Surrogate-model predictions

Task: estimate the estimated hybrid DFT (HSE06) result for the C_Ga–F_N center in GaN.
Answer: E_bind (C_Ga^• + F_N^× -> (C_Ga–F_N)^•, isolated defects minus complex) 2.09 eV

Q: What does estimated hybrid DFT (HSE06) give for Lu on Hf's site next to P on Hf's site in monoclinic HfO2 (P21/c)?
A: The E_bind (Fermi energy at the conduction band edge, isolated defects minus complex) is -0.38 eV.

Task: estimate the surrogate hybrid DFT (HSE06) result for the N_O–Li_i center in ordered Hf0.5Zr0.5O2 (Pc) (chemically ordered alloy).
Answer: E_bind (N_O′ + Li_i^• -> (N_O–Li_i)^×, isolated defects minus complex) 0.32 eV

Task: estimate the ML-hybrid DFT (HSE06) result for the C_Al–Nb_Al center in sapphire (Al2O3).
Answer: E_bind (C_Al′ + Nb_Al^× -> (C_Al–Nb_Al)′, isolated defects minus complex) 2.02 eV

Task: estimate the surrogate hybrid DFT (HSE06) result for the Be_In–Si_In center in bixbyite In2O3.
Answer: E_bind (Be_In^× + Si_In^• -> (Be_In–Si_In)^•, isolated defects minus complex) 0.72 eV

Q: What does estimated hybrid DFT (HSE06) give for the Sc_C–C_i center in 4H-SiC?
A: The E_bind (Sc_C′ + C_i^× -> (Sc_C–C_i)′, isolated defects minus complex) is 1.31 eV.

Task: estimate the ML-hybrid DFT (HSE06) result for the Ag_Al–B_Al center in AlN.
Answer: E_bind (neutral pair from neutral constituents, isolated defects minus complex) 0.64 eV

Task: estimate the surrogate hybrid DFT (HSE06) result for the In_Si–O_Si center in Si.
Answer: E_bind (In_Si′ + O_Si^× -> (In_Si–O_Si)′, isolated defects minus complex) 1.39 eV